A machine-learned model estimated all of the following values to approximate the stated functional; they are not calculations or measurements. Some random noise has been added.

In the surrogate HSE06 hybrid DFT description of a pair made of a Nb dopant on a Ga site and vanadium at an interstitial site in GaSb, the binding energy Eb for neutral pair from neutral constituents (positive if bound) is 1.84 eV.
Q: What is the surrogate r²SCAN+rVV10 interfacial work of separation for magnesium (0001) bonded to W-terminated ditungsten boride (001) with 3.8e14 atoms/cm² of titanium in between (remark: this method has passed no lab check, and failed one on pairs that react)? A: about 2.7 J/m^2.
We report the surrogate r2SCAN meta-GGA segregation energy (final minus initial energy as the dopant leaves the semiconductor interior for the best interface site) for an extra iron atom between lattice sites located at the germanium (001)/vanadium disilicide (CrSi2 type) boundary (remark: an idealized interface) as -3.4 eV.
The surrogate r2SCAN meta-GGA functional places the work of separation after relaxation for the palladium (001)/magnesium oxide (110) boundary decorated with nitrogen at a dose of 1.0e15 cm^-2 (remark: not checked against measurements) at 0.01 J/m^2.
At the surrogate HSE06 hybrid DFT level, the binding energy (neutral defects, energy cost of separating the pair) for the complex formed by a phosphorus dopant on a silicon site and a boron interstitial defect in zincblende SiGe (long-range-ordered alloy) is 1.8 eV.
Result for an extra gold atom between lattice sites attached to the vacancy-centred In2V cluster in diamond cubic silicon (#227) (remark: all defects neutral), surrogate HSE06 hybrid DFT level, stepwise interstitial binding energy: about 4.0 eV.
For boron on the zinc site complexed with nickel on the zinc site in cubic zinc sulfide, surrogate HSE06 hybrid DFT gives the complex binding energy (isolated defects minus complex) for neutral pair from neutral constituents as 1.6 eV.
